Estimates, from a fitted model

ML-estimated band gap [electron-volts]:
Cs2Fe2Ag4O5 (cesium iron silver oxide) is 1.80
CdAs4 is 0.71
RbHg2AlO3F2 is 3.27
CsYCdTe3 (cesium yttrium cadmium telluride) is 1.82
P1.94V0.06O3 (Fd-3m) is 3.19
Cs3NaSn3Se8 (cesium sodium tin selenide) is 2.13
SiNiO3 is 4.65
KCdAgS2 is 2.36
CsPReBr5 is 2.45
SeBr2 (selenium dibromide) is 2.30
KSi2As3 (C2/c) is 1.31
La3Si6P11 is 1.14
TbTeAs is 0.59
Ag2CdGeSe3O (Cm) is 1.58
SnS0.98Se0.02 is 1.10
Nb2SnO7 (niobium tin oxide) is 3.37
Zr0.9Hf0.1Cr2O8 (zirconium hafnium chromium oxide) is 2.25
MgGe2(PS5)2 is 3.03
ordered CdTe0.5S0.5 is 1.66
Ga1.59Cu0.41Te2.6 is 1.07
Ga0.95Ag0.05As is 1.26
GdCoO3 (gadolinium cobalt oxide) is 1.27
MgCr2Se4 (magnesium chromium selenide) is 1.41
Sr4MgTe5 is 3.08
CsZn0.16W1.84O6 (cesium zinc tungsten oxide) is 3.37
YbMnSe0.05O2.95 is 1.58
Sr3Si0.08Sn0.92S is 0.78
CsP2Ag5Se8 is 1.82
CsY0.4La0.6S2 (cesium yttrium lanthanum sulfide) is 3.66
Si3C4 is 2.89
SrTlAsH2O5 is 4.01
Ni0.3Co0.7Cr2O4 (nickel cobalt chromium oxide) is 2.67